# Learned estimates of DFT results for known or invented materials

When Ba$_{2}$Sn(OH)$_{8}$ (P2$_{1}$/c) (at 300 kelvin) is calculated with ML-r²SCAN, the isotopically pure lattice thermal conductivity is 1.64 W/(m·K).

We ran ML-r2SCAN+rVV10 on KZnIn2Si2As5 (P4mm) and found that its directionally averaged lattice thermal conductivity κ$_{l}$ at room temperature for a monoisotopic composition (Peierls–Boltzmann equation, r2SCAN) is 2.26 W/(m·K).

When Cs$_{2}$PtC$_{2}$ (P-3m1) is calculated with ML-r²SCAN, the directionally averaged lattice thermal conductivity κ$_{l}$ at room temperature for a monoisotopic composition (Peierls–Boltzmann equation, r2SCAN) is 6.0 W/(m·K).

We ran ML-r²SCAN on Li$_{4}$AsH (Cmc2$_{1}$) and found that its directionally averaged lattice thermal conductivity κ$_{l}$ at room temperature for a monoisotopic composition (Peierls–Boltzmann equation, r2SCAN) is 2.26 W/(m·K).

When NdSc$_{3}$(BO$_{3}$)$_{4}$ (R32) (at 300 kelvin) is calculated with ML-r²SCAN, the isotopically pure lattice thermal conductivity is 2.88 W/(m·K).

When LuAsO$_{4}$ (Pc) is calculated with ML-r²SCAN, the directionally averaged lattice thermal conductivity κ$_{l}$ at room temperature for a monoisotopic composition (Peierls–Boltzmann equation, r2SCAN) is 4.7 W/(m·K).

We ran ML-r²SCAN on Na$_{3}$AlAs$_{2}$ (P-3m1) (at 300 kelvin) and found that its isotopically pure lattice thermal conductivity is 1.31 W/(m·K).

We ran ML-r2SCAN+rVV10 on Ba$_{4}$Ta$_{4}$Bi$_{2}$Mo$_{6}$O$_{29}$ (C2) and found that its directionally averaged lattice thermal conductivity κ$_{l}$ at room temperature for a monoisotopic composition (Peierls–Boltzmann equation, r2SCAN) is 2.19 W/(m·K).

When MgHgSi$_{2}$P$_{4}$ (I-4) (at 300 kelvin) is calculated with ML-r2SCAN+rVV10, the isotopically pure lattice thermal conductivity is 6.6 W/(m·K).

When MgCdGe$_{2}$As$_{4}$ (I-4) is calculated with ML-r²SCAN, the directionally averaged lattice thermal conductivity κ$_{l}$ at room temperature for a monoisotopic composition (Peierls–Boltzmann equation, r2SCAN) is 8.8 W/(m·K).

When Ti$_{2}$Sn$_{3}$O$_{10}$ (P4$_{2}$/mnm) is calculated with ML-r²SCAN, the directionally averaged lattice thermal conductivity κ$_{l}$ at room temperature for a monoisotopic composition (Peierls–Boltzmann equation, r2SCAN) is 8.5 W/(m·K).

We ran ML-r2SCAN+rVV10 on BaMgZnS$_{3}$ (Pmn2$_{1}$) and found that its directionally averaged lattice thermal conductivity κ$_{l}$ at room temperature for a monoisotopic composition (Peierls–Boltzmann equation, r2SCAN) is 2.28 W/(m·K).

We ran ML-r²SCAN on CaZnSbF (P4/nmm) (at 300 K) and found that its isotopically pure lattice thermal conductivity is 1.87 W/(m·K).

We ran ML-r2SCAN+rVV10 on In$_{2}$GaAlP$_{4}$ (Pc) (at 300 kelvin) and found that its isotopically pure lattice thermal conductivity is 31.1 W/(m·K).

We ran ML-r2SCAN+U+rVV10 on Ni$_{2}$MnCl$_{6}$ (P-3m1) (at 300 kelvin) and found that its isotopically pure lattice thermal conductivity is 5.5 W/(m·K).

When GaVO$_{4}$ (I4$_{1}$md) (at 300 kelvin) is calculated with ML-r²SCAN, the isotopically pure lattice thermal conductivity is 4.0 W/(m·K).

We ran ML-r²SCAN on AgMgAlF$_{6}$ (P4$_{2}$/mmc) (at 300 kelvin) and found that its isotopically pure lattice thermal conductivity is 2.79 W/(m·K).

When BaB$_{6}$Se$_{4}$N$_{4}$ (C2/c) (temperature: 300) is calculated with ML-r²SCAN, the directionally averaged lattice thermal conductivity κ$_{l}$ at room temperature for a monoisotopic composition (Peierls–Boltzmann equation, r2SCAN) is 6.8 W/(m·K).

We ran ML-r²SCAN on AgCrZrS$_{4}$ (Pmm2) (temperature: 300) and found that its directionally averaged lattice thermal conductivity κ$_{l}$ at room temperature for a monoisotopic composition (Peierls–Boltzmann equation, r2SCAN) is 1.47 W/(m·K).

When MgAl$_{2}$SnP$_{4}$ (I-42m) is calculated with ML-r²SCAN, the directionally averaged lattice thermal conductivity κ$_{l}$ at room temperature for a monoisotopic composition (Peierls–Boltzmann equation, r2SCAN) is 29.1 W/(m·K).

When Bi$_{2}$SbAsO$_{8}$ (P2$_{1}$) (at 300 kelvin) is calculated with ML-r²SCAN, the isotopically pure lattice thermal conductivity is 3.4 W/(m·K).

We ran ML-r²SCAN on CuSiC2F12 (P2/c) (at 300 K) and found that its isotopically pure lattice thermal conductivity is 0.82 W/(m·K).

We ran ML-r2SCAN+rVV10 on Cu2ZnGeSe4 (I-42m) (at 300 K) and found that its isotopically pure lattice thermal conductivity is 7.0 W/(m·K).

We ran ML-r²SCAN on Y$_{4}$SnGe$_{2}$O$_{12}$ (C2/m) (temperature: 300) and found that its directionally averaged lattice thermal conductivity κ$_{l}$ at room temperature for a monoisotopic composition (Peierls–Boltzmann equation, r2SCAN) is 10.1 W/(m·K).

We ran ML-r2SCAN+rVV10 on Rb2Sn3Te8 (Pmc21) and found that its directionally averaged lattice thermal conductivity κ$_{l}$ at room temperature for a monoisotopic composition (Peierls–Boltzmann equation, r2SCAN) is 0.38 W/(m·K).

When RbSc$_{3}$BeTe$_{3}$O$_{12}$ (C222$_{1}$) (at 300 kelvin) is calculated with ML-r²SCAN, the isotopically pure lattice thermal conductivity is 1.69 W/(m·K).

We ran ML-r²SCAN on Ni4Nb2O9 (Pnna) (at 300 K) and found that its isotopically pure lattice thermal conductivity is 6.2 W/(m·K).

We ran ML-r2SCAN+rVV10 on LuHfInS$_{5}$ (P2$_{1}$/m) (at 300 kelvin) and found that its isotopically pure lattice thermal conductivity is 2.82 W/(m·K).

When SrGa$_{2}$SnP$_{4}$ (I-42m) is calculated with ML-r2SCAN+rVV10, the directionally averaged lattice thermal conductivity κ$_{l}$ at room temperature for a monoisotopic composition (Peierls–Boltzmann equation, r2SCAN) is 3.6 W/(m·K).

We ran ML-r²SCAN on Mn2AlGa3Si3GeO16 (Cm) (at 300 K) and found that its isotopically pure lattice thermal conductivity is 5.4 W/(m·K).

When Rb$_{2}$InSb$_{2}$ (Pnma) (temperature: 300) is calculated with ML-r2SCAN+rVV10, the directionally averaged lattice thermal conductivity κ$_{l}$ at room temperature for a monoisotopic composition (Peierls–Boltzmann equation, r2SCAN) is 0.34 W/(m·K).

We ran ML-r2SCAN+rVV10 on Sr8Ge2Te5Se5 (Imm2) (at 300 K) and found that its isotopically pure lattice thermal conductivity is 1.66 W/(m·K).